Approximate values from a learned model.

[ML-HSE06 + spin-orbit coupling] junction between Si₁₋ₓGeₓ (x = 0.84375) and Si₁₋ₓSnₓ (x = 0.03125) on Ge(001): estimated bandgap of Si₀.₉₆₈₇₅Sn₀.₀₃₁₂₅ = 0.498 eV
[ML-r2SCAN+U shifted to the HSE06 gap] Li₃UC₄ (space group P2₁, #4): direct absorption coefficient at 589 nm = 17.1 per μm
[ML-DFT (r2SCAN)] Ca₂La₂Ge₂IrRh₃ (space group Pmmn, #59): volume-specific absorption cross-section σ_abs/V of a small sphere in H₂O (700–1350 nm) = 5.34 μm²/μm³
[ML-r2SCAN+U] SmAlVO₄ (space group Imma, #74) (remark: 4f levels left out): estimated band gap volume deformation potential = 1.72 eV
[ML-r2SCAN+U shifted to the HSE06 gap] Li₂CuFeO₄ (space group P2/c, #13): real part of the complex refractive index at 589 nm = 2.98
[ML-DFT (r2SCAN)] InTa₃O₉ (space group Pnma, #62): effective mass of holes in the c direction = 3.9 m_e
[ML-r2SCAN with HSE06 band edges] Sr2SbNbO6 (space group P21/c), In on O's site, in the growth that favours it most (remark: further charges may be stable): formation energy at the VBM for charge state 0 = 4.21 eV
[ML-HSE06+D3] LaSeI (space group P4/nmm, #129): cell volume per atom = 32.5 Å³/atom